# Neural-network predictions for possibly hypothetical materials

We ran ML-r2SCAN+U on InRhVF6 [P312] and found that its vibrational free energy at 298 K is 3 meV atom⁻¹. We ran ML-r2SCAN+rVV10 shifted to the HSE06 gap on As4 P2 S6 Te3 [Fmm2, #42] and found that its long-wavelength refractive index is 2.9. When Ir4 P3 Y2 Zn1 [P-4m2, #115] is calculated with ML-r²SCAN, the ε_1 at 633 nm is 6. We ran ML-r²SCAN on Al1 Cr4 Te4 [I4/m, #87] and found that its maximum plasma energy ħω_p is 2.3 eV. When Nb3 O24 V6 Zr1 [P1, #1] is calculated with ML-r2SCAN+U shifted to the HSE06 gap, the direct absorption edge (α = 1 μm⁻¹) is 1.7 eV. We ran ML-r²SCAN on As1 In1 Mg1 [Cmcm, #63] and found that its imaginary part of the interband dielectric function at 1 eV is 4.9. We ran ML-r²SCAN on Al4B6O15 [R3] (at 300 K) and found that its wavenumber below which vibrational modes carry 90% of the heat current is 213 1/cm. When Al2 Dy2 Ni1 [C2/m, #12] is calculated with ML-r²SCAN (remark: 4f moments left out), the magnitude of the spin polarisation P at the Fermi energy is 5 %.